{"formula": "B₂CaO₄", "sg": "C2/c, monoclinic", "xc": "ML-r2SCAN", "remark": "without LO-TO splitting", "highest zone-center phonon [cm⁻¹]": 1326}
{"formula": "cubic scandium nitride (100)/orthorhombic Ba₂PdF₆(100) interface", "xc": "ML-r²SCAN+rVV10", "remark": "this method failed a lab check", "work of separation [J/m²]": 0.88}